Estimates, from a fitted model

For each compound: ML-estimated bulk modulus K [GPa]; ML-estimated highest optical phonon frequency [wavenumbers]; ML-estimated shear modulus [GPa]; ML-estimated atomic volume [Å³]
Ta0.2W0.8B = 345 689 219 10.37
Mg1 Nb2 Pb3 S9 = 44.8 430 24.0 22.4
cubic Au$_{0.9}$Pt$_{0.1}$ (Fm-3m) = 181 153 31.1 16.61
Co1 Er1 Te3 = 50 209 27.7 25.4
cubic Ba2 La1 O6 Ta1 (Fm-3m) = 131 792 49.0 16.12
Cl4 Cu1 K2 = 18.2 324 7.6 26.9
Ca4 N45 Rb7 = 25.0 2138 12.7 16.37
Ba$_{0.9}$La$_{0.1}$FeO$_{2.833}$ = 126 621 64 13.14
Cd2 N7 Ru2 = 146 1110 65 11.91
ordered ZrSi$_{0.5}$Sn$_{0.5}$ = 121 379 68 20.0
Nb$_{0.2}$Mo$_{0.8}$ = 245 270 111 15.94
Cu1 Mn2 O2 P2 Sr2 = 75 491 52 16.20
P2 W3 = 280 470 125 14.41
Al1 Pr1 Sn1 = 70 297 45.3 25.2
Na$_{0.98}$Cu$_{0.02}$As = 25.7 265 12.4 24.5
Eu2 O7 Pb2 = 160 639 68 14.12
Pt3 Se1 = 155 241 40.0 16.39
Pnma Co2VLiO5 = 105 905 46.7 10.85
As4 Cl12 O15 Sr11 = 46.9 827 22.1 19.49
Ga2 O5 Si1 = 147 1087 77 11.00
Be2 Cl5 H1 = 10.7 1693 6.8 21.8
Br9 Dy3 Pd1 Rb2 S3 = 19.1 352 9.5 30.9
B2 Fe1 Na1 O5 = 81 1413 43.4 10.42
Bi2 Ca1 Co2 O8 Sr2 = 82 655 45.6 14.31
tetragonal Ca1 Ho2 Si2 (P4/mbm) = 71 307 52 23.8
C1 S1 = 4.15 1486 2.69 24.1
Au1 Fe1 O2 = 170 692 51 12.33
Ca1 O2 = 109 897 56 12.15
Br5 Ga1 Sn2 = 17.3 226 8.9 31.2
Rh7 Sb3 = 183 254 59 15.76
Mo1 S1 = 125 386 62 16.16
As1 Ru3 Sr1 = 125 280 60 17.65